Estimates for ideal, clean interfaces

crystal  functional  remark  result
tetragonal Sn (110)/hexagonal ZnO (0001)A interface  surrogate r²SCAN+rVV10  this method failed a lab check: work of separation  interface separation energy 1.81 J m-2
tetragonal BaTe2 (101)/cubic BaO (100) interface  surrogate r²SCAN+rVV10  -  interface separation energy 0.56 J m-2
Pt(111) on CaWO4(112) (scheelite structure)  surrogate r²SCAN+rVV10  this method failed a lab check: a work of adhesion's change between two substrates  work of interfacial separation per unit area 0.75 J m-2
Pnma PtSi(101) on Cmcm SrSn(010)  surrogate r²SCAN+rVV10  -  interface separation energy 1.6 J m-2
antifluorite Na2Te (110)/orthorhombic Sr2SnS4 (100) interface  surrogate r²SCAN+rVV10  -  interface separation energy 0.41 J m-2
hexagonal Ti2AlC (0001)/α-Ga (001) interface  surrogate r²SCAN+rVV10  -  interface separation energy 3.71 J m-2
cubic RuS2 (100)/cubic Cu3NbSe4 (100) interface  surrogate r²SCAN+rVV10  -  interface separation energy 1.07 J m-2
P6/mmm TiB2(10-11) on Pm-3m RuAl(110)  surrogate r²SCAN+rVV10  -  interface separation energy 4.72 J m-2
bcc W (111)/bcc K (111) interface  surrogate r²SCAN+rVV10  -  interface separation energy 1.25 J m-2
β-Mo2N (001)/orthorhombic YGe (001) interface  surrogate r²SCAN+rVV10  -  interface separation energy 2.28 J m-2
monoclinic TiO (201)/fcc Pt (100) interface  surrogate r²SCAN+rVV10  -  interface separation energy 4.44 J m-2
B2 HoRh (100)/tetragonal YSi2 (001) interface  surrogate r²SCAN+rVV10  -  interface separation energy 4.1 J m-2
body-centered tetragonal In (001)/orthorhombic RuSb2 (110) interface  surrogate r²SCAN+rVV10  this method failed a lab check: work of separation  interface separation energy 1.26 J m-2
tetragonal TaAs (103)/tetragonal AgAuF4 (112) interface  surrogate r²SCAN+rVV10  this method failed a lab check: work of separation  interface separation energy 1.95 J m-2
orthorhombic Rb2PtS2 (001)/rhombohedral CaCN2 (01-12) interface  surrogate r²SCAN+rVV10  -  interface separation energy 0.29 J m-2
Fm-3m NaBr(110) on Pbam Pb3O4(100)  surrogate r²SCAN+rVV10  -  interface separation energy 0.42 J m-2
R-3m Sb(0001) on P-3m1 CaMg2As2(0001)  surrogate r²SCAN+rVV10  this method failed a lab check: work of separation  interface separation energy 0.61 J m-2
cubic HoTl (110)/MoSi2-type TaNi2 (001) interface  surrogate r²SCAN+rVV10  -  interface separation energy 3.38 J m-2
cubic Fe (110)/CsCl-type TlCl (110) interface  surrogate r²SCAN+rVV10  this method failed a lab check: work of separation  interface separation energy 1.08 J m-2
rhombohedral HgIn (11-20)/cubic MgAu (100) interface  surrogate r²SCAN+rVV10  -  interface separation energy 1.63 J m-2
Zn (0001) in contact with Y2Si2O7 (110)  surrogate r²SCAN+rVV10  this method failed a lab check: a work of adhesion's change between two substrates  work of interfacial separation per unit area 0.67 J m-2
fcc Pt (110)/tetragonal Cr5B3 (101) interface  surrogate r²SCAN+rVV10  -  interface separation energy 5.28 J m-2
I4/mcm Mo5Ge3(110) on P-3m1 TiTe2(0001)  surrogate r²SCAN+rVV10  -  interface separation energy 1.22 J m-2
trigonal Sb2Te (0001)/cubic ScPt3 (111) interface  surrogate r²SCAN+rVV10  -  interface separation energy 1.8 J m-2